Compound; Theory; Remark; Modulus of elasticity in tension [GPa]
non-crystalline In22Se61Te17; ML-r2SCAN+rVV10; a learned potential made the glass; 23.8
amorphous Ge53C25H14O8 at 1.994 g/cm³; ML-r2SCAN+rVV10; a learned potential made the glass; 90
a-Co47Fe24B13Nb16; ML-r2SCAN; "a learned potential made the glass; the modulus is about 15% above a fully relaxed glass's"; 165
non-crystalline 45.1B2O3-31.9La2O3-23TiO2 (mol%); ML-r2SCAN+rVV10; a learned potential made the glass; 70
a-Fe74Ge14B12; ML-r2SCAN; "a learned potential made the glass; the modulus is about 15% above a fully relaxed glass's"; 141
non-crystalline 37.2ZnO-34.6SnO2-14.7In2O3-13.5Al2O3 (mol%); ML-r2SCAN+rVV10; a learned potential made the glass; 117
non-crystalline Si46B12C24Zr18 (density 1.835 g/cm³); ML-r2SCAN+rVV10; a learned potential made the glass; 98
non-crystalline C65H27O8 (density 2.886 g/cm³); ML-r2SCAN+rVV10; a learned potential made the glass; 513
amorphous Ge25As17In6S52; ML-r2SCAN+rVV10; a learned potential made the glass; 26.5
non-crystalline Al0.7Ba0.3O0.322N0.685; ML-r2SCAN+rVV10; a learned potential made the glass; 102
amorphous In67Ga18Al15 oxide; ML-r2SCAN+rVV10; a learned potential made the glass; 112
amorphous Hf71Al12La9Y8 oxide; ML-r2SCAN+rVV10; a learned potential made the glass; 137